Estimates, from a fitted model

For each compound: ML-estimated band gap [eV]; ML-estimated bulk modulus B [GPa]; ML-estimated ΔH_f [eV/atom]; ML-estimated volume per atom [Å³]; ML-estimated highest phonon frequency [cm^-1]
Cu1.4Na0.6HgSnSe4 = 0.9, 46.2, -0.43, 25, 252
KNb3(WO6)2 = 1.9, 136, -2.57, 13.5, 929
LiBe4Ga5Se12 = 3.0, 49.0, -0.86, 21, 550
Cs0.75Li0.25I = 5.6, 12.9, -1.71, 44, 141
Ag1 In1 Se1 Te1 = 1.0, 39.3, -0.37, 30, 201
Gd5 H2 K3 O10 = 5.3, 84, -2.96, 14.8, 1194
Cd1 O1 Se4 Zn4 = 2.1, 70, -0.95, 21, 424
Ti0.6Sn0.4O2 (P4_2/mnm, tetragonal) = 3.2, 209, -2.74, 10.9, 814
Hg1 I4 Rb2 = 2.9, 9.5, -1.13, 46, 153
CuGa0.6In0.4S2 = 2.0, 79, -0.68, 19.8, 366
copper metastannate = 2.7, 90, -1.44, 11.8, 712
Ba1 S2 Te1 = 1.8, 34.1, -1.25, 28, 334
Eu1 Fe4 Mn6 O24 Zn6 = 1.5, 175, -1.97, 10.6, 680
Cs2WCl4.67O1.33 = 1.3, 13.7, -1.86, 29, 770
Br3 Ga1 O9 (P6_3, hexagonal) = 4.8, 26.6, -0.34, 14.8, 889
Ga1 Na1 S2 = 3.6, 36.0, -1.18, 22, 386